Machine-learning estimates, not calculations

At the ML-r2SCAN+rVV10 level, I4/mmm Pt2Si(100) on Fd-3m Fe3O4(100) shows an ideal work of separation (W_sep) of 1.91 J/m^2. According to ML-r2SCAN+rVV10, trigonal SrMg2As2(0001) on top of rhombohedral Sb2Te3(0001) has an ideal work of separation (W_sep) of 0.53 J/m^2. At the ML-r2SCAN+rVV10 level, cubic ZnAl2O4(110) on top of B1 MgO(100) shows an ideal work of separation (W_sep) of 1.09 J/m^2. According to ML-r2SCAN+rVV10, B2 LiTl(111) on top of orthorhombic Sr2PdO3(001) (remark: this method failed a lab check: work of separation) has an ideal work of separation (W_sep) of 1.24 J/m^2. At the ML-r2SCAN+rVV10 level, tetragonal V8N(100) on top of tetragonal Ti5Si4(001) shows an ideal work of separation (W_sep) of 4.51 J/m^2. At the ML-r2SCAN+rVV10 level, cubic CaS(100) on top of rhombohedral TlBiS2(10-11) shows an ideal work of separation (W_sep) of 0.41 J/m^2. According to ML-r2SCAN+rVV10, Pnma PdGe(101) on F-43m ScAuSn(110) (remark: this method failed a lab check: work of separation) has an ideal work of separation (W_sep) of 2.22 J/m^2. At the ML-r2SCAN+rVV10 level, Fm-3m Al(111) on I4/mmm K2MgH4(001) (remark: this method failed a lab check: work of separation) shows an ideal work of separation (W_sep) of 0.3 J/m^2. At the ML-r2SCAN+rVV10 level, a Sc(0001) coating on Ca-terminated CaZrO3(010) (remark: this method failed a lab check: a work of adhesion's change between two substrates) shows a separation work of 1.62 J/m^2. According to ML-r2SCAN+rVV10, oP10-CrB4(100) on top of cubic AlP(110) (remark: this method failed a lab check: work of separation) has an ideal work of separation (W_sep) of 2.74 J/m^2. According to ML-r2SCAN+rVV10, orthorhombic BaPd(010) on top of tetragonal NbP(101) has an ideal work of separation (W_sep) of 1.95 J/m^2. At the ML-r2SCAN+rVV10 level, cubic ZrC(100) on top of tetragonal Mo5Si3(100) shows an ideal work of separation (W_sep) of 3.43 J/m^2.